ML-r²SCAN+U predicts that triclinic CuNiP2O7 (100) [P-1] has a VBM depth below vacuum of 7.47 eV.
ML-DFT-HSE06 predicts that orthorhombic BaIn10As4P6 [Pnma] has a predicted band gap E_g of 0.70 eV.
ML-DFT-HSE06 predicts that cubic Zr8MnCoN6 [P-43m] has a predicted band gap E_g of 0.00 eV.
ML-r²SCAN+rVV10 gives a magnesium telluride (10-10) [P6_3mc]/silver subfluoride (10-10) [P-3m1] junction (remark: this method failed a lab check) a work of separation W_sep of 1.43 J m⁻².
ML-r²SCAN+rVV10 with HSE06 band edges predicts that Sn_Bi in tetragonal Bi2OS2 [P4/nmm] (remark: further charges may be stable) has an ε(0/-1) − E_v of 0.62 eV.
ML-DFT-r2SCAN predicts that hexagonal HoZnPO [P6_3mc] has an effective mass of a hole (m*_h) of 0.48 m₀.
ML-DFT-r2SCAN predicts that a neutral Cu vacancy in SrCu2ZnO4 [Pc] (Cu-rich) has a formation energy of 1.73 eV.
ML-DFT-r2SCAN gives bcc Ag (110) a work function of 4.17 eV.
ML-DFT-r2SCAN gives orthorhombic PbScO3 (100) [Pnma] a specific surface energy of 0.79 J m⁻².
ML-r²SCAN on a learned potential's paths predicts that Ni migration by the interstitial mechanism in Zr2TaNi [P4/mmm] (path: the easiest) has an E_mig of 0.53 eV.
ML-DFT-r2SCAN gives GeC [Aem2] a predicted band gap E_g of 1.32 eV.
an ML model of a learned potential gives amorphous Si73Sr18Mg9 oxynitride with 22% N a ρ of 2.95 g/cm3.
ML-r²SCAN with HSE06's shift predicts that amorphous Co52Li32B16 oxide (remark: a learned potential made the glass; this method failed a lab check) has a predicted Tauc-plot optical bandgap of 3.91 eV.
ML-DFT-r2SCAN predicts that trigonal Ti5Mo2Zn2C6 [P-3m1] has a modulus of elasticity in shear of 126 GPa.
ML-DFT-HSE06 predicts that monoclinic CaCoN2 [Cc] has a predicted band gap E_g of 1.07 eV.
ML-r²SCAN+rVV10 gives K2SrCeSe4 [P2/m] an effective mass of a hole (m*_h) of 1.51 m₀.
ML-r²SCAN with HSE06's shift gives a-Ga60Ge28Si12 (at.%) (remark: a learned potential made the glass; this method failed a lab check) a predicted Tauc-plot optical bandgap of 0.80 eV.
ML-DFT-r2SCAN gives tetragonal Nb2Si2B2SbMoRh2 [P-4m2] an electrical resistivity at 300 K of 34.6 μΩ-cm.
ML-DFT-r2SCAN gives a single O ↔ Li site swap in orthorhombic LiLa2HO3 [Immm] (charge: 0) an energy required to interchange two atoms on nearby lattice sites of 3.68 eV.
ML-r²SCAN+rVV10, quasi-harmonic to first order predicts that rhombohedral CsNaGa2Cl8 [R-3] has a r²SCAN orientation-averaged coefficient of linear thermal expansion at room temperature of 32.5 10⁻⁶/K.
ML-HSE06 on a learned potential's paths gives strontium hopping between interstitial positions in monoclinic Sr2GaTaO6 [P2_1/c] (ion charge: 2, path: the easiest) an E_mig of 0.85 eV.
ML-r²SCAN+rVV10 with HSE06 band edges predicts that the interface between cadmium(0001) and tungsten trioxide (−101) (monoclinic tungsten trioxide type) has a barrier height Φ_Bn of 0.09 eV.
ML-DFT-r2SCAN predicts that orthorhombic ordered In0.25Al0.75N (010) [Pna2_1] has a VBM depth below vacuum of 5.51 eV.
ML-r²SCAN+rVV10 with HSE06 band edges predicts that 1L phosphorene contacted by yttrium(0001) (remark: this method failed a lab check) has a barrier height Φ_Bn of 0.70 eV.
an ML model of a learned potential gives a-Si0.59Al0.29Y0.07Ti0.05O1.54N0.19 a ρ of 2.71 g/cm3.
ML-r²SCAN+rVV10 gives the InSe homobilayer (remark: this method failed a lab check) an ideal work of separation of 0.240 J m⁻².
ML-DFT-r2SCAN predicts that monoclinic Li3MoO4 [P2/c] has a predicted band gap E_g of 0.41 eV.
ML-DFT-HSE06 predicts that In_Cd in orthorhombic HgCd2Te2Se [Cmc2_1] (remark: further charges may be stable) has an ε(+1/0) − E_v of 1.01 eV.
ML-DFT-r2SCAN gives BaLaAlHfO6 [P-1] a K_0 of 177 GPa.
ML-DFT-r2SCAN gives orthorhombic Al3AsS2 (012) [Pmma] a specific surface energy of 0.60 J m⁻².
ML-DFT-r2SCAN predicts that triclinic AlV4TcSb2Mo2 [P1] has a plasma frequency of 1.97 eV.
ML-DFT-r2SCAN predicts that orthorhombic LiCa2Mg8Ga (001) [Pmma] has a work function of 3.23 eV.